Estimates, from a fitted model

Columns: ML-estimated c-axis lattice constant [Å]; ML-estimated bulk modulus [GPa]; ML-estimated rigidity modulus [GPa]
R-3m Li2HfCu3F12 | 12.9, 64, 32.7
P63/mcm Nb4.922Ga2.173Cu0.7248Ni0.1812 | 5.4, 179, 83
LiGdBr4 (#88) | 9.4, 25.9, 10.2
EuTi2As2O2 (#161) | 12.8, 92, 43.7
Ge2La2S2Se3 (#166) | 17.6, 55, 27.6
BaCo0.7Ni0.3S2 (#129) | 9.4, 48.1, 25.4
P63/mmc CsRhS2 | 17.3, 64, 34.5
Pt0.08Fe0.92TiO3 (#148) | 13.4, 177, 66
Hf2PNi (#194) | 8.9, 167, 91
Ti2S2P (#166) | 16.7, 53, 35.0
Pb3Mo (#166) | 9.4, 57, 21.5
P63/m Gd9Bi16Cl3 | 6.3, 61, 22.2
K3CdBr5 (#140) | 12.8, 14.4, 7.6
Ga2Pd14Te9 (#87) | 5.7, 103, 26.1
Sr0.52Ca0.48ZnO2 (#123) | 6.2, 109, 57
Nd1.9Ce0.1CuO4 (#139) | 13.8, 139, 69
P42/mnm CsK5Te3 | 7.8, 13.5, 5.8
R32 BiFe3(BO3)4 | 8.8, 152, 55
NiBrCl (#129) | 15.1, 20.8, 12.2
PrAlSb (#109) | 15.0, 67, 36.6
HfFeB (#189) | 3.02, 203, 128
R-3m Na0.99Co0.3Ni0.7O2 | 20.0, 125, 64
Hg1.2Mg0.8CoSnS4 (#121) | 9.7, 51, 19.8
Ba2SrSi4B2O14 (#121) | 9.5, 93, 48.6